Rough figures, taken from calculations and perturbed at random.

The pairing energy for neutral pair from neutral constituents (positive means attraction) that approximate HSE06 assigns to Cl on Te's site next to a vacancy of Te in zinc-blende CdTe (F-43m) (remark: the host may rearrange around Cl_Te–v_Te(+1)) is 0.04 eV.
We report the approximate HSE06 pairing energy for neutral pair from neutral constituents (positive means attraction) for the complex formed by a Si-on-Ga substitution and a Ga-on-Zn antisite defect (SiGa–GaZn) in monoclinic IGZO (InGaZnO₄) (P2/m, no. 10, an ordered alloy) as 0.3 eV.
For the complex formed by a Ga vacancy defect and a Be-on-Ga substitution (VGa–BeGa) in gallium nitride (GaN) (remark: Be_Ga–v_Ga(0) can rearrange into a lower defect; Be_Ga–v_Ga can rearrange into a lower defect), the pairing energy for neutral pair from neutral constituents (positive means attraction) expected from approximate HSE06 is 0.62 eV.
Approximate HSE06 predicts the pairing energy for neutral pair from neutral constituents (positive means attraction) for the complex formed by a Mg-on-Si substitution and an As-on-Si substitution (MgSi–AsSi) in 4H-silicon carbide to be about 3.5 eV.
According to approximate HSE06, the pairing energy for neutral pair from neutral constituents (positive means attraction) for the complex formed by an Y-on-La substitution and an Al-on-La substitution (YLa–AlLa) in hexagonal lanthanum oxide (P-3m1, no. 164) equals 0.60 eV.
The predicted pairing energy for neutral pair from neutral constituents (positive means attraction) for Mg on Al's site next to a vacancy of N in wurtzite AlN (P63mc), using approximate HSE06, is 4.52 eV.
In this work, the pairing energy for neutral pair from neutral constituents (positive means attraction) for the complex formed by substitutional S and substitutional As (SSi–AsSi) in silicon (Si) at the approximate HSE06 level is about 0.83 eV.
System: the complex formed by substitutional Sn and substitutional Ga (SnSi–GaSi) in silicon (Si); functional: approximate HSE06; pairing energy for neutral pair from neutral constituents (positive means attraction): 0.2 eV.
The approximate HSE06 value of the pairing energy for neutral pair from neutral constituents (positive means attraction) for the complex formed by a Sb-on-Ge substitution and a Sb-on-Ge substitution (SbGe–SbGe) in rutile germanium dioxide is about -0.32 eV.
In the approximate HSE06 description of the complex formed by a P-on-Ge substitution and a B-on-Ge substitution (PGe–BGe) in zinc-blende Si₀.₅Ge₀.₅ (F-43m, no. 216, an ordered alloy), the pairing energy for neutral pair from neutral constituents (positive means attraction) is about 1.4 eV.
For the pairing energy for neutral pair from neutral constituents (positive means attraction) of the complex formed by an interstitial F atom and a Sn-on-In substitution (Fᵢ–Sn_In) in bixbyite indium oxide (remark: F_i can rearrange into a lower defect), approximate HSE06 yields 1.80 eV.
Using approximate HSE06, we find that the pairing energy for neutral pair from neutral constituents (positive means attraction) for the complex formed by an interstitial H atom and a Be-on-Ga substitution (Hᵢ–Be_Ga) in monoclinic gallium oxide is about 3.9 eV.
Approximate HSE06 predicts the pairing energy for neutral pair from neutral constituents (positive means attraction) for the complex formed by a Mg-on-In substitution and a Mg-on-In substitution (MgIn–MgIn) in indium phosphide (InP) (remark: the host may rearrange around Mg_In–Mg_In(0)) to be about 0.2 eV.
As for the complex formed by a Mg-on-Cu substitution and a Mg-on-Cu substitution (MgCu–MgCu) in cuprite (cuprous oxide) (remark: the host may rearrange around Mg_Cu–Mg_Cu(0)), the pairing energy for neutral pair from neutral constituents (positive means attraction) with approximate HSE06 comes out at about 1.57 eV.
Turning to the complex formed by an Y-on-Hf substitution and a La-on-Zr substitution (YHf–LaZr) in monoclinic ordered Hf₀.₅Zr₀.₅O₂ (Pc, no. 7, an ordered alloy), the approximate HSE06 pairing energy for neutral pair from neutral constituents (positive means attraction) amounts to 1.54 eV.
Approximate HSE06 predicts the pairing energy for neutral pair from neutral constituents (positive means attraction) for C on N's site next to a vacancy of N in wurtzite AlN (P63mc) to be 3.41 eV.
Method: approximate HSE06; property: pairing energy for neutral pair from neutral constituents (positive means attraction); structure: the complex formed by an interstitial Li atom and an Al-on-Hf substitution (Liᵢ–Al_Hf) in baddeleyite-type hafnium oxide; value: 5.7 eV.
The approximate HSE06 pairing energy for neutral pair from neutral constituents (positive means attraction) for the complex formed by a Ga vacancy defect and a Zn-on-Ga substitution (VGa–ZnGa) in gallium nitride (GaN) (remark: Zn_Ga–v_Ga(0) can rearrange into a lower defect; the host may rearrange around Zn_Ga–v_Ga(0); Zn_Ga–v_Ga can rearrange into a lower defect) is about 1.3 eV.
